Surrogate-model predictions

alpha-quartz silica in P3221, Ca–Ga defect pair (Ca_{Si}–Ga_{O})
functional: ML-HSE06
pair binding energy (Ca_{Si}′ + Ga_{O}• ⇌ (Ca_{Si}-Ga_{O})×, > 0 is attractive): 5.35 eV

silicon, vacancy–Ni defect pair (V_{Si}–Ni_{i})
functional: estimated HSE06
pair binding energy (V_{Si}′′ + Ni_{i}× ⇌ (V_{Si}-Ni_{i})′′, > 0 is attractive): 1.5 eV

m-hafnium oxide, Ta–Be defect pair (Ta_{Hf}–Be_{i})
functional: ML-HSE06
pair binding energy (Ta_{Hf}′ + Be_{i}′ ⇌ (Ta_{Hf}-Be_{i})′′, > 0 is attractive): 0.37 eV

zinc-blende GaAs in F-43m, Se on As's site next to a vacancy of Ga
functional: ML-HSE06
pair binding energy (Se_{As}• + V_{Ga}′′ ⇌ (Se_{As}-V_{Ga})′, > 0 is attractive): 1.17 eV